# Approximate values from a learned model for materials that may not exist (not first-principles results)

ML-r2SCAN with HSE06 band edges run on trigonal BaO3Sr2 (space group P-3m1), F_O defect, growth conditions most conducive to defect formation (remark: further charges may be stable) finished: defect formation energy E^f for a mid-gap Fermi level = -1.21 eV
ML-HSE06+SOC run on In0.625Al0.1875Ga0.1875As/AlSb0.625As0.375 heterojunction, pseudomorphic on InP(001) (remark: this method failed a lab check) finished: conduction band offset ΔE_c (positive if lower in In0.625Al0.1875Ga0.1875As) = 0.77 eV
ML-r²SCAN run on amorphous K31B25Si22Al22 oxide (remark: a learned potential made the glass) finished: static dielectric constant ε_0 = 5.73
ML-r²SCAN run on TaB–InAlAs2(001) interface finished: areal energy density of the interface = 2.01 J m⁻²